Surrogate-model predictions for known or invented materials.

[ML-HSE06] ZnCu2SiSe4 (space group Pmn2_1, #31), zinc-site promethium (remark: further charges may be stable; 4f levels left out): (+1/0) defect level above the top of the valence band = 1.60 eV